Output of a DFT surrogate for possibly hypothetical materials.

When the (10-11) face of rhombohedral Tl2CoAlO6 (space group #148) (from the bulk band edges) is calculated with ML-HSE06, the valence band maximum below the vacuum level is 7.28 eV.

When the (111) face of cubic scandium sesquioxide (Sc2O3) (space group #206) (from the bulk band edges) is calculated with ML-r²SCAN, the valence band maximum below the vacuum level is 6.73 eV.